# Neural-network predictions for real and hypothetical materials (not simulated directly)

1. hexagonal MgNaBi (P6₃mc): ML-DFT-r2SCAN imaginary part of the interband dielectric function at 0.75 eV 1.76
2. orthorhombic Cr₂C (Pbcn): ML-DFT-r2SCAN imaginary part of the interband dielectric function at 0.75 eV 44.2
3. F6SrAl5 (Amm2): ML-DFT-r2SCAN imaginary part of the interband dielectric function at 0.75 eV 0.95
4. YPt2Sb (P63/mmc): ML-DFT-r2SCAN imaginary part of the interband dielectric function at 0.75 eV 34.2
5. Cr3Ga7Si14Ni17Rh2 (P4/mbm): ML-DFT-r2SCAN imaginary part of the interband dielectric function at 0.75 eV 40.0
6. orthorhombic RuSn₃As₂ (Immm): ML-DFT-r2SCAN imaginary part of the interband dielectric function at 0.75 eV 25.7
7. Zr6MnN (R-3): ML-DFT-r2SCAN imaginary part of the interband dielectric function at 0.75 eV 50.7
8. monoclinic AgAu₂Sn₄ (C2/m): ML-DFT-r2SCAN imaginary part of the interband dielectric function at 0.75 eV 72
9. orthorhombic La₄NiRu₃ (Pmm2): ML-DFT-r2SCAN imaginary part of the interband dielectric function at 0.75 eV 46.2
10. monoclinic RbAsNi₃ (P2₁/m): ML-r2SCAN+rVV10 imaginary part of the interband dielectric function at 0.75 eV 25.7
11. monoclinic Pd₈AuV₂ (C2/m): ML-DFT-r2SCAN imaginary part of the interband dielectric function at 0.75 eV 74
12. Sr2AgGe (P21/m): ML-DFT-r2SCAN imaginary part of the interband dielectric function at 0.75 eV 12.7
13. trigonal Rh₂YS₃ (P3̄m1): ML-DFT-r2SCAN imaginary part of the interband dielectric function at 0.75 eV 20.9
14. U11Bi3Sb2As2 (I4/mmm): ML-DFT-r2SCAN imaginary part of the interband dielectric function at 0.75 eV 42.1
15. tetragonal LaAg₂Ga₂ (I4/mmm): ML-DFT-r2SCAN imaginary part of the interband dielectric function at 0.75 eV 35.5
16. monoclinic Hf₁₀In₃Ni₂P₈ (Pc): ML-DFT-r2SCAN imaginary part of the interband dielectric function at 0.75 eV 39.8